Task: estimate the ML-r²SCAN result for ordered TaW0.25Mo0.75 (Pmmm).
Answer: shear modulus 82 GPa

Task: estimate the ML-r²SCAN result for Lu2GeO5(001) (I41/a).
Answer: surface energy 1.32 J/m2